Q: What does ML-r²SCAN+rVV10 shifted to the HSE06 gap give for AuPO$_4$ [Cc]?
A: The photon energy hν at the 10 per micron onset of direct absorption is 3.8 eV.

Q: What does ML-r²SCAN shifted to the HSE06 gap give for PbSnAs$_2$O$_8$ [P2$_1$/c]?
A: The photon energy hν at the 10 per micron onset of direct absorption is 5.4 eV.

Q: What does ML-r²SCAN shifted to the HSE06 gap give for Dy3AuSiSe7 [P63]?
A: The photon energy hν at the 10 per micron onset of direct absorption is 3.1 eV.

Task: estimate the ML-r²SCAN+U shifted to the HSE06 gap result for IrNi$_2$CdO$_6$ [R3].
Answer: photon energy hν at the 10 per micron onset of direct absorption 1.4 eV

Q: What does ML-r²SCAN+U+rVV10 shifted to the HSE06 gap give for In$_{14}$H$_{28}$MnNa$_2$O$_{20}$ [P-1]?
A: The photon energy hν at the 10 per micron onset of direct absorption is 4.1 eV.

Q: What does ML-r²SCAN shifted to the HSE06 gap give for LiSrNdGe3O9 [P212121]?
A: The photon energy hν at the 10 per micron onset of direct absorption is 6.4 eV.

Task: estimate the ML-r²SCAN+rVV10 shifted to the HSE06 gap result for C$_{14}$H$_{20}$O$_2$Se [P1].
Answer: photon energy hν at the 10 per micron onset of direct absorption 4.9 eV

Task: estimate the ML-r²SCAN+rVV10 shifted to the HSE06 gap result for AuAl5Se8 [P-42m].
Answer: photon energy hν at the 10 per micron onset of direct absorption 3.7 eV

Q: What does ML-r²SCAN+rVV10 shifted to the HSE06 gap give for C12H28Br12Cu6Mn4Pb [R-3]?
A: The photon energy hν at the 10 per micron onset of direct absorption is 4.2 eV.

Task: estimate the ML-r²SCAN shifted to the HSE06 gap result for BeLi$_2$GeS$_4$ [P4bm].
Answer: photon energy hν at the 10 per micron onset of direct absorption 4.4 eV

Q: What does ML-r²SCAN shifted to the HSE06 gap give for Sn$_2$HfCa$_3$O$_9$ [P2$_1$/c]?
A: The photon energy hν at the 10 per micron onset of direct absorption is 5.9 eV.

Q: What does ML-r²SCAN+rVV10 shifted to the HSE06 gap give for C8H9CoBrO6 [P-1]?
A: The photon energy hν at the 10 per micron onset of direct absorption is 4.8 eV.

Task: estimate the ML-r²SCAN shifted to the HSE06 gap result for Tl$_3$AsSe$_4$ [P6$_3$].
Answer: photon energy hν at the 10 per micron onset of direct absorption 2.3 eV

Task: estimate the ML-r²SCAN+U shifted to the HSE06 gap result for KMnHF6 [P1].
Answer: photon energy hν at the 10 per micron onset of direct absorption 5.3 eV

Task: estimate the ML-r²SCAN shifted to the HSE06 gap result for Zn2ScTcN4 [I-42m].
Answer: photon energy hν at the 10 per micron onset of direct absorption 1.6 eV

Task: estimate the ML-r²SCAN shifted to the HSE06 gap result for NbK$_2$F$_7$ [C2/c].
Answer: photon energy hν at the 10 per micron onset of direct absorption 7.4 eV

Q: What does ML-r²SCAN+rVV10 shifted to the HSE06 gap give for Ga$_3$Li$_3$RbCl$_7$F$_4$ [I-42m]?
A: The photon energy hν at the 10 per micron onset of direct absorption is 5.3 eV.

Task: estimate the ML-r²SCAN+rVV10 shifted to the HSE06 gap result for AuNpNaS$_2$ [P2/c].
Answer: photon energy hν at the 10 per micron onset of direct absorption 1.7 eV

Task: estimate the ML-r²SCAN shifted to the HSE06 gap + SOC result for CuBiBaTe$_3$ [P2$_1$/m].
Answer: photon energy hν at the 10 per micron onset of direct absorption 1.6 eV

Q: What does ML-r²SCAN shifted to the HSE06 gap give for Ca2MgCO6 [Fm-3m]?
A: The photon energy hν at the 10 per micron onset of direct absorption is 7.5 eV.

Task: estimate the ML-r²SCAN+U+rVV10 shifted to the HSE06 gap result for Mn3FeBr8 [C2/m].
Answer: photon energy hν at the 10 per micron onset of direct absorption 4.7 eV

Task: estimate the ML-r²SCAN shifted to the HSE06 gap result for SnCu$_2$Sc$_2$MgSe$_7$ [I-4].
Answer: photon energy hν at the 10 per micron onset of direct absorption 1.9 eV

Task: estimate the ML-r²SCAN+rVV10 shifted to the HSE06 gap result for C$_8$H$_{10}$FN$_3$O$_5$ [P2$_1$].
Answer: photon energy hν at the 10 per micron onset of direct absorption 5.0 eV

Q: What does ML-r²SCAN shifted to the HSE06 gap give for AcLaRb$_2$O$_4$ [P2/m]?
A: The photon energy hν at the 10 per micron onset of direct absorption is 5.5 eV.